Approximate values from a learned model for known or invented materials

formula, space group, functional, remark, result
NiSc6Br10, P-1, ML-r2SCAN+rVV10, -, hole mass 2.6 m_e
B₂O₃(011̄1) covered by Sr(111), -, ML-r2SCAN+rVV10, this method failed a lab check, work of separation 0.7 J/m²
CoLiTe, No. 187, ML-HSE06, -, predicted band gap 0.2 eV
Ca3NiO4, I4/mmm, ML-r2SCAN+U+rVV10, -, predicted band gap 3.5 eV